Compound	Functional	Remark	Young's modulus [GPa]
amorphous Al65Zr35 oxide	ML-r²SCAN+rVV10	a learned potential made the glass	149
amorphous Ge6Te87Se7	ML-r²SCAN+rVV10	a learned potential made the glass	19
amorphous Ge48Sb19Te33	ML-r²SCAN+rVV10	a learned potential made the glass	37
amorphous Ti27N56Zr17	ML-r²SCAN	a learned potential made the glass; the modulus is about 15% above a fully relaxed glass's	178
amorphous Ni30Si39H31 (density 2.293 g/cm³)	ML-r²SCAN+rVV10	a learned potential made the glass	117
amorphous (HfO2)0.52(TiO2)0.32(PbO)0.16	ML-r²SCAN+rVV10	a learned potential made the glass	108
amorphous (TiO2)0.684(Nb2O5)0.171(La2O3)0.145	ML-r²SCAN+rVV10	a learned potential made the glass	98
amorphous Hf21As33Te46	ML-r²SCAN+rVV10	a learned potential made the glass	30
amorphous Hf40Ta30Th30 oxide	ML-r²SCAN+rVV10	a learned potential made the glass	125
amorphous In10Sn4S86	ML-r²SCAN+rVV10	a learned potential made the glass	17
amorphous Ge33Ta31Si22Hf14 oxide	ML-r²SCAN+rVV10	a learned potential made the glass	71
amorphous N43Fe53P4	ML-r²SCAN	a learned potential made the glass; the modulus is about 15% above a fully relaxed glass's	131
amorphous (Al2O3)0.481(SiO2)0.311(TiO2)0.207	ML-r²SCAN+rVV10	a learned potential made the glass	128
amorphous Ge62Zn21Ba17 oxide	ML-r²SCAN+rVV10	a learned potential made the glass	59
amorphous (SiO2)0.46(BaO)0.391(Nb2O5)0.149	ML-r²SCAN+rVV10	a learned potential made the glass	53
amorphous (HfO2)0.621(Lu2O3)0.303(La2O3)0.076	ML-r²SCAN+rVV10	a learned potential made the glass	125